A fitted model's guesses for real and hypothetical materials:

With an ML model of the study of adsorption in HSE06+D4 (starting from r²SCAN's structures), we obtain for the (101̄) surface plane of CsRbGeO₃ (#12) an adsorption energy of OH by HSE06+D4 of 1.79 eV.